Estimated by a model fitted to DFT

1. β-gallium sesquioxide [C2/m, monoclinic], interstitial Ga paired with interstitial Ga: ML-predicted hybrid DFT (HSE06) pairing energy (neutral defects, > 0 is attractive) 0.69 eV